Estimates, from a fitted model

Columns: ML-estimated H_V [GPa]; ML-estimated Debye temperature θ_D [kelvin]; ML-estimated thermal conductivity [W/(m K)]
La6Zn3As3S11 3.08, 290, 1.32
Nb1.6Sn2.4 4.18, 270, 4.28
CdGaTe 1.27, 170, 1.99
FeSSe 7.4, 510, 7.4
MoCoN2 (P-6m2) 12.6, 560, 33.4
Si3As4 6.0, 320, 9.1
MnNi2B2Ir5 7.7, 330, 14.5
SrPrCuO3 5.4, 330, 2.10
ScCrB4 25.5, 1100, 18.5
Ca6TeIrPb3 2.20, 200, 1.14
MoTiC2 (Fm-3m) 28.8, 840, 37.5
DyAuGa 4.38, 260, 14.1
Mo2Sn 5.4, 370, 19.9
NdRh3O 5.5, 280, 15.7
Rb6OI4 0.59, 120, 0.62
Nb0.34Mn2.66 7.5, 430, 9.2